ZrNi2Ge2 (I4/mmm, no. 139)
functional: ML-DFT (r2SCAN)
maximum plasma energy ħω_p: 5.72 eV

Lu3Ni2Ge3 (Cmcm, no. 63)
functional: ML-DFT (r2SCAN)
maximum plasma energy ħω_p: 3.39 eV